These calculated values have been blurred a little, so none is exact

HfZrO4 [Pc], yttrium atom occupying a zirconium site beside tantalum replacing a hafnium atom, an ordered alloy
functional: approximate HSE06
remark: some electrons of Ta_Hf–Y_Zr(-3) may be the host's own; some electrons of Ta_Hf–Y_Zr(-4) may be the host's own
transition level above valence band (-3/-4): 5.14 eV

monoclinic HfO2, complex of a Sr atom occupying a Hf site and a Cu_i interstitial
functional: approximate HSE06
transition level above valence band (+1/0): 0.91 eV

wurtzite AlN, Mg_Al-H_i pair
functional: approximate HSE06
0/-2 level, VBM-referenced: 4.27 eV

β-Ga2O3, F on the O sublattice as a nearest neighbour of Ca on the Ga sublattice
functional: approximate HSE06
+1/0 charge-state transition energy above the VBM: 0.62 eV